Estimates for ideal, clean interfaces

We ran ML-r2SCAN+rVV10 on P63/mmc Ru(10-11) on Fm-3m LaH2(110) and found that its work of separation W_sep is 2.42 J/m^2.

We ran ML-r2SCAN+rVV10 on Mo2C(010) deposited on LaSn3(110) and found that its work of separation W_sep is 2.75 J/m^2.

When Co2MnSi(111) deposited on AlTi4N3(0001) is calculated with ML-r2SCAN+rVV10, the work of separation W_sep is 4.89 J/m^2.

We ran ML-r2SCAN+rVV10 on Fddd Sc2Te3(001) on Im-3 IrP3(110) and found that its work of separation W_sep is 1.46 J/m^2.

When As(0001) deposited on NiSi(011) is calculated with ML-r2SCAN+rVV10, the work of separation W_sep is 1.07 J/m^2.

When Co2FeAl(110) deposited on Dy(10-10) is calculated with ML-r2SCAN+rVV10, the work of separation W_sep is 3.05 J/m^2.

We ran ML-r2SCAN+rVV10 on Pm-3m TbMg(111) on P63/mmc Sm(0001) and found that its work of separation W_sep is 1.57 J/m^2.

We ran ML-r2SCAN+rVV10 on ErAs(100) deposited on NdS2(100) (remark: this method failed a lab check: work of separation) and found that its work of separation W_sep is 1.48 J/m^2.

When LaBO3(100) deposited on SeO2(100) is calculated with ML-r2SCAN+rVV10, the work of separation W_sep is 0.91 J/m^2.

We ran ML-r2SCAN+rVV10 on Hf3AlN(001) deposited on Fe(110) and found that its work of separation W_sep is 3.85 J/m^2.

When monoclinic ZrO2(11-1) deposited on AgInO2(01-12) is calculated with ML-r2SCAN+rVV10, the work of separation W_sep is 1.46 J/m^2.

We ran ML-r2SCAN+rVV10 on Pbcn FeAl3Si2(001) on Fm-3m KCl(100) (remark: this method failed a lab check: work of separation) and found that its work of separation W_sep is 0.52 J/m^2.

We ran ML-r2SCAN+rVV10 on TiPtSn(110) deposited on Au2O3(010) and found that its work of separation W_sep is 4.16 J/m^2.

When MnPt(110) deposited on MoC(11-20) is calculated with ML-r2SCAN+rVV10, the work of separation W_sep is 3.65 J/m^2.

We ran ML-r2SCAN+rVV10 on Fdd2 Au2O3(010) on R-3 CaPtF6(01-12) and found that its work of separation W_sep is 0.88 J/m^2.

When PtTe(0001) deposited on Nb5Ge3(110) is calculated with ML-r2SCAN+rVV10, the work of separation W_sep is 1.99 J/m^2.

When R-3m Bi(01-12) on Fm-3m RbBr(110) is calculated with ML-r2SCAN+rVV10 (remark: this method failed a lab check: work of separation), the work of separation W_sep is 0.22 J/m^2.

We ran ML-r2SCAN+rVV10 on P21/c Co2Al9(001) on Fm-3m Au(111) and found that its work of separation W_sep is 2.79 J/m^2.

When tetragonal YSi2(103) deposited on GaP(110) is calculated with ML-r2SCAN+rVV10 (remark: this method failed a lab check: work of separation), the work of separation W_sep is 0.98 J/m^2.

When HfN(100) deposited on Cu2GeTe3(010) is calculated with ML-r2SCAN+rVV10, the work of separation W_sep is 1.07 J/m^2.

We ran ML-r2SCAN+rVV10 on Li(110) on BaWO4(101) (scheelite structure) (remark: this method failed a lab check: a work of adhesion's change between two substrates) and found that its work of separation W_sep is 0.72 J/m^2.

We ran ML-r2SCAN+rVV10 on Pd3Te2(010) deposited on YPt2(111) and found that its work of separation W_sep is 2.97 J/m^2.

When Ni(001) on ScPO4(100) (zircon structure) is calculated with ML-r2SCAN+rVV10 (remark: this method failed a lab check: a work of adhesion's change between two substrates), the work of separation W_sep is 0.92 J/m^2.

When P42/mnm MoO2(100) on Pnma Ir2Si(001) is calculated with ML-r2SCAN+rVV10, the work of separation W_sep is 1.6 J/m^2.